Calculated results with some random noise added

approximate HSE06 gives the H(i)-v(C) complex in zinc-blende carborundum an association energy for v(C)²⁺ + H(i)⁻ -> (v(C)–H(i))⁺ (> 0 is attractive) of 2.82 eV.
approximate HSE06 gives the Lu(Hf)-In(Hf) complex in monoclinic hafnium dioxide an association energy for In(Hf)⁻ + Lu(Hf)⁻ -> (In(Hf)–Lu(Hf))²⁻ (> 0 is attractive) of -0.07 eV.
approximate HSE06 predicts that the Sb(Si)-In(Si) complex in diamond cubic elemental silicon has an association energy for In(Si)⁻ + Sb(Si)⁺ -> (In(Si)–Sb(Si))⁰ (> 0 is attractive) of 0.9 eV.